A fitted model's guesses for materials that may not exist.

Calculations on monoclinic Ge(BF4)2 [No. 12] with ML-DFT-HSE06 yield a predicted energy gap of 6.99 eV. With ML-DFT-HSE06, we obtain for trigonal Gd2Al4Te3O6 [No. 149] a predicted energy gap of 2.32 eV.